# Machine-learning estimates for possibly hypothetical materials

ML-r2SCAN with HSE06 band edges gives an As atom occupying a S lattice site (As_S) in AuPS in Pnma (remark: further charges may be stable) an acceptor ionization energy (-1/0) of 0.4 eV. ML-DFT-r2SCAN predicts that the (111) face of CuSeY2 in Cmcm has a vacuum work function of 3.1 eV. ML-r2SCAN with HSE06's shift gives glassy Si0.21Sb0.22Te0.57 (remark: a learned potential made the glass; this method failed a lab check) a predicted Tauc optical gap of 1.0 eV. ML-DFT-r2SCAN gives B6CeFeMn in Pmmm an incompressibility of 208 GPa. ML-r2SCAN+D3 gives glassy Si0.05Sb0.46Se0.44S0.05 (remark: a learned potential made the glass) a ΔE_form of -0.2 eV/atom. ML-DFT-r2SCAN gives glassy Al0.56Si0.29Ta0.15O1.795 (remark: a learned potential made the glass) a ΔE_form of -3.0 eV/atom. ML-RPBE predicts that the (010) face of Mg3N5TiW in Cm has an E_ads of OH (RPBE) of -1.1 eV. ML-DFT-HSE06 gives a vacant O site (Va_O) in GeO4Sc2 in P1 (remark: further charges may be stable) an E(0/+1) - E_VBM of 1.6 eV.